compound	space group	theory	remark	result
SbScRhPt	P4mm	ML-r2SCAN	-	E_form -0.84 eV atom⁻¹
amorphous Nb44Y34Al22 oxynitride with 47% N	-	ML-r2SCAN with HSE06's shift	a learned potential made the glass; this method failed a lab check	predicted optical band gap (Tauc) 3.23 eV